These calculated values have been blurred a little, so none is exact

Task: estimate the approximate HSE06 result for Y substituting for Al as a nearest neighbour of N substituting for O in α-Al2O3 (remark: N_O–Y_Al(+4) may not be converged; the host may rearrange around N_O–Y_Al(+4)).
Answer: energy lowering upon pairing, N_O(+3) + Y_Al(+1) → N_O–Y_Al(+4) 0.54 eV